Surrogate-model predictions

film of aluminum arsenate (01-12) on cadmium metaarsenate (10-10)
functional: surrogate r2SCAN+rVV10
work of interfacial separation: 1.16 J/m^2